Estimated by a model fitted to DFT

ML-predicted r2SCAN+rVV10 predicts that Pnma HfSi(001) on P-3m1 NiTe2(0001) has a work of separation of 1.6 J/m².